Neural-network predictions for known or invented materials (not simulated directly).

copper (001)/tantalum(V) nitride (011) interface by ML-r2SCAN+rVV10 with HSE06 band edges => φ_Bn 0.1 eV
Li(110) on Sr-ended SrHfO3(101) (orthorhombic perovskite structure) by ML-r2SCAN+rVV10 with HSE06 band edges => φ_Bn 1.5 eV
silver (111)/sodium tantalate (010) interface by ML-r2SCAN+rVV10 with HSE06 band edges => φ_Bn 0.8 eV
iridium (001)/calcium fluoride (111) interface by ML-r2SCAN+rVV10 with HSE06 band edges => φ_Bn 4.6 eV